Values estimated by a neural network for real and hypothetical materials:

Task: estimate the ML-r2SCAN result for a neutral Au vacancy in AuCuPd14 (space group No. 38) (Au-rich).
Answer: defect formation enthalpy ΔHf 1.38 eV

Task: estimate the ML-r2SCAN result for the (10-11) face of CoTa (space group No. 187).
Answer: adsorption energy E_ads of F at the r2SCAN level -2.23 eV

Task: estimate the ML model of the study of adsorption in HSE06+D4 (starting from r²SCAN's structures) result for the (102) face of Ca2GeSe4 (space group No. 121).
Answer: HSE06-D4 adsorption energy of OH 0.29 eV

Task: estimate the ML-RPBE result for the (0001) face of Cu13La3B2 (space group No. 191).
Answer: RPBE Ead(CO) -0.96 eV